formula & method & remark & result \\
\hline
interface of InP with Ga$_{0.875}$Al$_{0.125}$Sb grown on GaAs$_{0.125}$Sb$_{0.875}$(001) & ML-HSE06 + SOC & this method failed a lab check & barrier height for electrons going from InP to Al$_{0.125}$Ga$_{0.875}$Sb 0.57 eV \\
interface of In$_{0.375}$Ga$_{0.625}$As$_{0.75}$P$_{0.25}$ with Ga$_{0.75}$In$_{0.25}$P grown on Ge(110) & ML-HSE06 + SOC & this method failed a lab check & barrier height for electrons going from In$_{0.375}$Ga$_{0.625}$As$_{0.75}$P$_{0.25}$ to In$_{0.25}$Ga$_{0.75}$P 0.35 eV \\